# Surrogate-model predictions for real and hypothetical materials

43.1Lu2O3·46.2SiO2·10.8K2O glass was studied in ML-r2SCAN with HSE06's shift (remark: a learned potential made the glass; this method failed a lab check), where its estimated Tauc gap energy ET equals 5.5 eV.